# Approximate values from a learned model for materials that may not exist

formula; space group; system; theory; remark; result
Cs₆Cl₅F; C2/m; -; ML-r2SCAN+rVV10; -; effective hole mass 7.0 m0
Te₃Se₃; R3; N atom occupying a Te lattice site; an ML model of the study of a defect (r2SCAN+rVV10, against HSE06's band edges); further charges may be stable; mid-gap defect formation energy in the most favourable chemical-potential limit 3.45 eV